Estimated by a model fitted to DFT

{"formula": "TmAu(110)/CuInS2(101) interface", "xc": "ML-r²SCAN+rVV10", "remark": "this method failed a lab check: work of separation", "work of separation [J/m²]": 2.01}
{"formula": "Co2MnGe(100)/Ta2B(101) interface", "xc": "ML-r²SCAN+rVV10", "work of separation [J/m²]": 5.4}